Surrogate-model predictions

I41md NbP(103) on Fm-3m BaS(100) was studied in ML-estimated r²SCAN+rVV10 (remark: this method failed a lab check: work of separation), where its interfacial work of separation equals 0.64 J/m². Within ML-estimated r²SCAN+rVV10, Mn5Si3-type Y5Si3(10-10) grown on hexagonal Cr2AlC(10-10) is found to have an interfacial work of separation of 2.23 J/m². Within ML-estimated r²SCAN+rVV10, antiperovskite Ti3AlN(110) grown on cubic Ca(100) is found to have an interfacial work of separation of 2.13 J/m². Pm-3m MgAu(110) on F-43m BeSe(110) was studied in ML-estimated r²SCAN+rVV10 (remark: this method failed a lab check: work of separation), where its interfacial work of separation equals 0.54 J/m². Within ML-estimated r²SCAN+rVV10, trigonal Co2AlSi2(0001) grown on trigonal AgScSe2(0001) (remark: this method failed a lab check: work of separation) is found to have an interfacial work of separation of 1.37 J/m². rhombohedral InF3(01-12) grown on orthorhombic Ge2ON2(100) was studied in ML-estimated r²SCAN+rVV10, where its interfacial work of separation equals 2.7 J/m². Within ML-estimated r²SCAN+rVV10, the Cr(110)/FeB-structured ZrSi(210) interface (remark: this method has passed no lab check, and failed one on pairs that react) is found to have an interfacial work of separation of 3.41 J/m². Within ML-estimated r²SCAN+rVV10, hexagonal Cd(0001) grown on FeB-type ZrGe(110) is found to have an interfacial work of separation of 1.51 J/m². the Re(0001)/rock salt-structured BaO(001) interface was studied in ML-estimated r²SCAN+rVV10 (remark: this method failed a lab check: a work of adhesion's change between two substrates), where its interfacial work of separation equals 1.18 J/m². R-3m SrZrN2(10-14) on Pnma Sr3SiO(100) was studied in ML-estimated r²SCAN+rVV10, where its interfacial work of separation equals 0.82 J/m². Within ML-estimated r²SCAN+rVV10, the Cr(110)/Ti-ended Mn5Si3-structured Ti5Si3(10−11) interface (remark: this method has passed no lab check, and failed one on pairs that react) is found to have an interfacial work of separation of 3.65 J/m². cubic ZrIr3(111) grown on rhombohedral Fe2O3(01-12) was studied in ML-estimated r²SCAN+rVV10 (remark: this method failed a lab check: work of separation), where its interfacial work of separation equals 2.43 J/m².